Neural-network predictions for known or invented materials (not first-principles results)

Within ML-HSE06 with spin–orbit coupling, the In$_{0.8125}$Ga$_{0.1875}$As$_{0.6875}$P$_{0.3125}$–Ge$_{1-x}$Sn$_{x}$ (x = 0.125) heterointerface, (110) orientation, at the in-plane lattice constant of In$_{0.1875}$Al$_{0.6875}$Ga$_{0.125}$P (remark: this method failed a lab check) is found to have a conduction band offset (second layer relative to the first layer) of 0.05 eV.
Within ML-HSE06 with spin–orbit coupling, GaAs/Al0.8125Ga0.1875As0.125P0.875 on In0.375Al0.625As(001) (remark: this method failed a lab check) is found to have a conduction band offset (second layer relative to the first layer) of 0.02 eV.
Within ML-HSE06 with spin–orbit coupling, GaSb/Al0.625Ga0.375As0.3125Sb0.6875 on InAs0.8125P0.1875(110) (remark: this method failed a lab check) is found to have a conduction band offset (second layer relative to the first layer) of 0.19 eV.
the AlAs$_{1-x}$Sb$_{x}$ (x = 0.1875)–Al$_{0.25}$Ga$_{0.75}$As$_{0.875}$P$_{0.125}$ heterointerface, (110) orientation, at the in-plane lattice constant of GaAs was studied in ML-HSE06 with spin–orbit coupling (remark: this method failed a lab check), where its conduction band offset (second layer relative to the first layer) equals 0.27 eV.
the In$_{0.125}$Ga$_{0.875}$As$_{0.1875}$Sb$_{0.8125}$–In$_{0.375}$Al$_{0.625}$As$_{0.25}$Sb$_{0.75}$ heterointerface, (110) orientation, at the in-plane lattice constant of Al$_{0.3125}$Ga$_{0.6875}$As was studied in ML-HSE06 with spin–orbit coupling (remark: this method failed a lab check), where its conduction band offset (second layer relative to the first layer) equals 0.01 eV.
Within ML-HSE06 with spin–orbit coupling, the In$_{0.6875}$Al$_{0.3125}$P$_{0.625}$Sb$_{0.375}$–In$_{0.125}$Al$_{0.125}$Ga$_{0.75}$P heterointerface, (001) orientation, at the in-plane lattice constant of GaAs (remark: this method failed a lab check) is found to have a conduction band offset (second layer relative to the first layer) of 0.03 eV.
the In$_{x}$Ga$_{1-x}$As (x = 0.625)–InAs$_{1-x}$P$_{x}$ (x = 0.8125) heterointerface, (001) orientation, at the in-plane lattice constant of InAs$_{0.5625}$P$_{0.4375}$ was studied in ML-HSE06 with spin–orbit coupling (remark: this method failed a lab check), where its conduction band offset (second layer relative to the first layer) equals 0.33 eV.
Within ML-HSE06 with spin–orbit coupling, In0.125Ga0.875As/GaAs0.25P0.6875Sb0.0625 on InP(001) (remark: this method failed a lab check) is found to have a conduction band offset (second layer relative to the first layer) of 0.33 eV.